Surrogate-model predictions

Crystal & Symmetry & System & Method & Remark & Charge-state transition level (3+/2+) under the CBM [eV] \\
\hline
IGZO (InGaZnO4) & #10 & Ta_Zn–V_In complex, modeled as an ordered alloy & surrogate hybrid DFT (HSE06) & shallow levels aren't counted & 2.8 \\
m-hafnia & - & As_O–Cr_i complex & surrogate hybrid DFT (HSE06) & shallow levels aren't counted & 3.8 \\